We used a machine-learned model to estimate what the named method would give for every value below; these are not calculations or measurements. Some random noise has been added.

The estimated DFT-r2SCAN result for the relaxed work of separation of TiN(001) bonded to V2C(110) with Mg at a dose of 1.4e15 cm^-2 in between (remark: not checked against measurements) is 0.9 J m⁻².
In the case of a layer of Pt(111) on a substrate of RuO2(100) with H impurities at 8.7e14 cm⁻² sandwiched between them (remark: this method has passed no lab check, and failed one on pairs that react), the relaxed work of separation (cost per unit area of detaching the film, with the impurity on the more favourable face) from estimated r²SCAN+rVV10 is 1.58 J m⁻².
For the Al(001)/MgB2(10-11) stack with a sheet density of 5.9e14 N atoms per cm² between the layers (remark: not checked against measurements), the interfacial work of separation expected from estimated DFT-r2SCAN is 2.1 J m⁻².
When the W(110)/NbB(010) interface with Si at 0.17 monolayer coverage (remark: not checked against measurements) is treated with estimated DFT-r2SCAN, the relaxed work of separation (cost per unit area of detaching the film, with the impurity on the more favourable face) is 3.81 J m⁻².
The entry for an interface holding an amount of Mn equivalent to 0.58 ML between Cu(111) and NiGe(210) (remark: this method has passed no lab check, and failed one on pairs that react) records the estimated r²SCAN+rVV10 relaxed separation work as about 3.12 J m⁻².
What does estimated r²SCAN+rVV10 give for the work of separation (relaxed, with the impurity staying on whichever surface gives the lower energy) of a layer of Ru(0001) on a substrate of MoO2(010) with Al at 2.5 atoms per nm² sandwiched between them (remark: this method has passed no lab check, and failed one on pairs that react)? 2.97 J m⁻².
The relaxed separation work (lower of the values for leaving the impurity on the film or on the substrate) that estimated DFT-r2SCAN assigns to Mo(110) deposited over 10.1 P atoms per square nanometre on Y2Si2O7(110) (remark: not checked against measurements) is 0.21 J m⁻².
Checked the estimated r²SCAN+rVV10 work of separation for Mo(110) in contact with La2O3(0001) across an interface containing a sheet density of 1.4e15 Cr atoms per cm² (remark: this method failed a lab check: a work of adhesion's change between two substrates) and got 2.1 J m⁻².
In estimated r²SCAN+rVV10, the relaxed work of adhesion associated with the Sb(0001)/W2B(101) interface with F at a dose of 7.9e14 cm^-2 (remark: this method has passed no lab check, and failed one on pairs that react) is about 0.5 J m⁻².
Within estimated DFT-r2SCAN, the relaxed separation energy per unit area for Ag(111) on Ta-terminated ε-TaN-structured TaN(0001) with 6.4e14 Mn atoms per square centimetre where the two meet (remark: not checked against measurements) comes to 2.5 J m⁻².
Applied to Rh(111) in contact with ZnO(10-10) across an interface containing 9.9e14 S atoms per square centimetre (remark: not checked against measurements), estimated DFT-r2SCAN gives the relaxed adhesion energy (work per area to split the interface, minimized over which surface keeps the impurity) as about 0.3 J m⁻².
